Estimated by a model fitted to DFT

formula  method  remark  result
AcH2(111)/Pt3Ge2(001) stack  surrogate r2SCAN+rVV10  -  interface separation energy 1.89 J/m2
WC(10-10)/Ag2SiS3(001) stack  surrogate r2SCAN+rVV10  this method failed a lab check: work of separation  interface separation energy 0.9 J/m2
P-3m1 MgCl2(0001) on P-3m1 MgO2H2(0001)  surrogate r2SCAN+rVV10  -  interface separation energy 0.21 J/m2
MoN(10-10)/BaZrN2(001) stack  surrogate r2SCAN+rVV10  this method failed a lab check: work of separation  interface separation energy 1.22 J/m2
BaAu2P4(011)/MgBr2(0001) stack  surrogate r2SCAN+rVV10  -  interface separation energy 0.22 J/m2
Co2FeAl(111)/Ti2GaC(0001) stack  surrogate r2SCAN+rVV10  -  interface separation energy 4.67 J/m2
Pd3Te2(010)/MoO3(100) stack  surrogate r2SCAN+rVV10  this method failed a lab check: work of separation  interface separation energy 0.82 J/m2
Sc3InN(110)/Zr5Si3(10-10) stack  surrogate r2SCAN+rVV10  -  interface separation energy 2.84 J/m2
MoN(11-20)/TlBr(110) stack  surrogate r2SCAN+rVV10  this method failed a lab check: work of separation  interface separation energy 1.2 J/m2
AgMg(110) on top of HfO2(110) (polar orthorhombic hafnia type)  surrogate r2SCAN+rVV10  this method failed a lab check: a work of adhesion's change between two substrates  work of interfacial separation per unit area 1.43 J/m2
YCu5(10-10)/V2MoO8(010) stack  surrogate r2SCAN+rVV10  this method failed a lab check: work of separation  interface separation energy 3.75 J/m2
ScRh3(110)/RbYS2(11-20) stack  surrogate r2SCAN+rVV10  this method failed a lab check: work of separation  interface separation energy 1.46 J/m2
KCl(100)/ScPtSb(110) stack  surrogate r2SCAN+rVV10  -  interface separation energy 0.52 J/m2
PdTe(10-10)/Au(100) stack  surrogate r2SCAN+rVV10  -  interface separation energy 1.61 J/m2
Cmcm ScGe(001) on Pm-3m VTc(110)  surrogate r2SCAN+rVV10  -  interface separation energy 3.39 J/m2
Sb2Se3(100)/InGaAs2(112) [zincblende (110)] stack  surrogate r2SCAN+rVV10  -  interface separation energy 0.37 J/m2